Ga6Si3Ge4Te4As14 (No. 1)
functional: ML-r2SCAN
static dielectric constant κ: 14.6

NaH8BC4O4 (No. 15)
functional: ML-r²SCAN+rVV10
bulk modulus K: 15.9 GPa

Cr (110) in contact with Sn-terminated CaSnO3 (010)
functional: ML-r²SCAN+rVV10
remark: this method failed a lab check
work of separation (WoS): 3.23 J/m²

Ba3SrIr (13-3) (No. 9)
functional: ML-r2SCAN
ΔE_NH3* (r2SCAN): -0.64 eV

film of fluorite-type PtIn2 (110) on β-YSF (0001)
functional: ML-r²SCAN+rVV10 with HSE06 band edges
remark: this method failed a lab check
n-SBH: 0.94 eV

Ba3Tl2MoO9 (No. 164), neutral O-site vacancy (V_O), O-rich
functional: ML-r2SCAN
defect formation energy: 1.62 eV

Mo (110) in contact with GaN (10−10)
functional: ML-r²SCAN+rVV10 with HSE06 band edges
n-SBH: 1.13 eV

Zn2BeO3 (Imm2), Se on O's site
functional: ML-HSE06
remark: further charges may be stable
(+/0) thermodynamic transition level above the valence band edge: 0.70 eV

Tl4SiSe4 (No. 15)
functional: ML-r²SCAN+rVV10
hole effective mass: 1.01 m_e

Hf (No. 194), dilute Se solute
functional: ML-r2SCAN
E_sol relative to the pure solute element: -0.31 eV

Na3Pb2USe6 (No. 12)
functional: ML-r²SCAN+rVV10
hole effective mass: 1.07 m_e

AlNbO4 (No. 12), Al vacancy (V_Al) diffusion, ion charge: 3, path: the easiest
functional: ML-r²SCAN on a learned potential's paths
migration energy: 1.86 eV

Sb2OSe2 (No. 166)
functional: ML-r²SCAN and r²SCAN+rVV10
static dielectric constant κ: 150

L12 NbRh3 (111)
functional: ML-r2SCAN
work function Φ: 4.90 eV

amorphous Si29Zn71
functional: ML-r2SCAN
remark: a learned potential made the glass
static relative permittivity: 17.5

NaFeO3 (110) (No. 12)
functional: ML-r2SCAN
ionisation energy: 5.37 eV

Ag2ZrTe3 (No. 12)
functional: ML-r2SCAN
ε_inf: 12.8

Ba dissolved in Al at 500 K
functional: ML-r2SCAN
ΔG_seg at grain boundaries: -2.25 eV

V3Ru4Ge (No. 166)
functional: ML-r2SCAN
free-carrier plasma frequency: 2.71 eV

a-HfSiO4 with a largely disordered LaW metal gate
functional: ML-r2SCAN
remark: a learned potential made the glass
work per unit area to separate the interface without relaxation: 2.93 J/m²

Zn3Al3Sn (P63/mmc)
functional: ML-r2SCAN
free-carrier plasma frequency: 7.09 eV

Au3Sb2F18 (No. 14)
functional: ML-r²SCAN+rVV10
remark: without LO-TO splitting
highest Γ-point phonon frequency: 724 cm-1

amorphous Si0.62Al0.34Sc0.04O1.228N0.388
functional: ML-HSE06
remark: a learned potential made the glass
predicted band gap including tail states: 4.51 eV

NiGaF7 (No. 51)
functional: ML-r²SCAN+rVV10
bulk modulus K: 41.2 GPa